ML-r²SCAN+rVV10 with HSE06 band edges gives P6₃mc gallium nitride (0001)A with a P-4m2 AlGaAs₂(100) [zincblende (110)] overlayer a valence-band offset (AlGaAs₂ minus GaN) of 1.51 eV.
ML-r²SCAN+rVV10 with HSE06 band edges gives I-42d copper indium sulfide (110) with a Cm AlGa₃N₄(010) [wurtzite (11-20)] overlayer a valence-band offset (AlGa₃N₄ minus CuInS₂) of -1.19 eV.
ML-r²SCAN+rVV10 with HSE06 band edges gives Im-3 iridium triarsenide (100) with a Fm-3m hafnium oxide (110) overlayer a valence-band offset (HfO₂ minus IrAs₃) of -3.62 eV.
ML-r²SCAN+rVV10 with HSE06 band edges gives P-3m1 MgBr2(0001) on Fm-3m AgCl(110) a valence-band offset (MgBr₂ minus AgCl) of -1.64 eV.